Estimated by a model fitted to DFT

compound  space group  case  theory  result
monoclinic HfO2  P21/c  Cu at an interstitial site as a nearest neighbour of the Fe_i defect  surrogate HSE06  binding energy for all-neutral constituents 0.54 eV
4H-SiC  -  extra, interstitial Co atom paired with an O_i interstitial  ML-HSE06  pair binding energy at total charge +1 1.06 eV
wurtzite GaN  -  Cd_Ga-Y_Ga complex  surrogate HSE06  charge-neutral pair binding energy 0.04 eV
monoclinic ZrO2  P21/c  complex of beryllium on the zirconium site and substitutional indium on the zirconium sublattice  ML-predicted HSE06  binding energy (positive if they attract) (Be_Zr(+1) + In_Zr(0) → Be_Zr–In_Zr(+1)) 1.15 eV